Task: estimate the ML-r2SCAN result for Ni2RuW (space group I4/mmm).
Answer: volume magnetization μ_0M 0.078 T

Task: estimate the ML-r2SCAN result for tetragonal Sr₃FeMo₂O₉ (space group P4mm, no. 99).
Answer: volume magnetization μ_0M 0.003 T

Task: estimate the ML-r²SCAN+rVV10 result for orthorhombic Cs₆Ra₂MnTl₂W₄S₁₉ (space group Pmmn, no. 59).
Answer: volume magnetization μ_0M 0.010 T

Task: estimate the ML-r²SCAN+rVV10 result for orthorhombic MnGa₂Te₃Se (space group Pmm2, no. 25).
Answer: volume magnetization μ_0M 0.000 T